SnS2 monolayer/RhTe2 / ML-r2SCAN+rVV10 with HSE06 band edges (remark: this method failed a lab check) / electron barrier: 0.29 eV
HfS2 monolayer/Ni (100) / ML-r2SCAN+rVV10 with HSE06 band edges (remark: this method failed a lab check) / electron barrier: 0.43 eV
Bi2Se3 monolayer/Au (100) / ML-r2SCAN+rVV10 with HSE06 band edges (remark: this method failed a lab check) / electron barrier: -0.71 eV
HfS2 monolayer/VN (100) / ML-r2SCAN+rVV10 with HSE06 band edges (remark: this method failed a lab check) / electron barrier: 0.26 eV